Estimated by a model fitted to DFT

## R32 Ni3S2(10-11) on P4/mmm SrNb4O6(001)
ML-estimated r2SCAN+rVV10 results
separation work: 1.69 J m⁻²

## CuAu(101) bonded to O-terminated PdCoO₂(0001)
ML-estimated r2SCAN+rVV10 results
remark: this method has passed no lab check, and failed one on pairs that react
ideal work of separation (W_sep): 2.68 J m⁻²

## Pm-3m HoTl(111) on C2/m Nb2Se(100)
ML-estimated r2SCAN+rVV10 results
separation work: 1.94 J m⁻²

## P6₃22 nickel nitride (0001)/Fm3̄m rhodium(111) interface
ML-estimated r2SCAN+rVV10 results
separation work: 5.11 J m⁻²

## Pm3̄m YPt₃(110)/P4̄m2 AlInAs₂(100) [zincblende (110)] interface
ML-estimated r2SCAN+rVV10 results
remark: this method failed a lab check: work of separation
separation work: 3 J m⁻²

## Pm3̄m CuAu₃(110)/Fm3̄m nickel disilicide (110) interface
ML-estimated r2SCAN+rVV10 results
separation work: 2.66 J m⁻²

## C2/c Cu₆Sn₅(110)/I4₁/amd yttrium disilicide (001) interface
ML-estimated r2SCAN+rVV10 results
separation work: 2.08 J m⁻²

## Cmcm ScGe(001) on Fm-3m Th(100)
ML-estimated r2SCAN+rVV10 results
separation work: 2.04 J m⁻²

## Fd3̄m ZrMo₂(110)/Fm3̄m yttrium dihydride (110) interface
ML-estimated r2SCAN+rVV10 results
separation work: 2.72 J m⁻²

## P6₃/mmc magnesium(0001)/P6₃/mmc titanium silicon carbide (0001) interface
ML-estimated r2SCAN+rVV10 results
separation work: 2.99 J m⁻²

## P4/nmm CuMnAs(001) on Fm-3m NiSi2(111)
ML-estimated r2SCAN+rVV10 results
separation work: 2.86 J m⁻²

## Pm3̄m TiRu(110)/Pnma chrome carbide (001) interface
ML-estimated r2SCAN+rVV10 results
separation work: 5.07 J m⁻²